Machine-learning estimates, not calculations

Fe(110)/NbN(110) stack; surrogate r2SCAN+rVV10 (remark: this method has passed no lab check, and failed one on pairs that react); work of separation 4 J/m²
film of monoclinic YTaO4(010) on rhombohedral Sr2NI(0001); surrogate r2SCAN+rVV10; work of separation 0.3 J/m²
I4/mcm Ta5Ge3(110) on R-3c TeO3(01-12); surrogate r2SCAN+rVV10 (remark: this method failed a lab check: work of separation); work of separation 5.1 J/m²
P-31m Ta2N(0001) on F-43m NbRuSb(110); surrogate r2SCAN+rVV10 (remark: this method failed a lab check: work of separation); work of separation 4.2 J/m²
film of orthorhombic Pd3Te2(010) on tetragonal MnIr(112); surrogate r2SCAN+rVV10; work of separation 3 J/m²
Cu3Au(111)/Sn-ended CaSnO3(010) stack; surrogate r2SCAN+rVV10 (remark: this method failed a lab check: a work of adhesion's change between two substrates); work of separation 1.4 J/m²
film of hexagonal Nb4AlC3(0001) on cubic Ti2C(111); surrogate r2SCAN+rVV10; work of separation 5.6 J/m²
Rh(001)/corundum-structured Al2O3(01−12) stack; surrogate r2SCAN+rVV10 (remark: this method failed a lab check: a work of adhesion's change between two substrates); work of separation 1.8 J/m²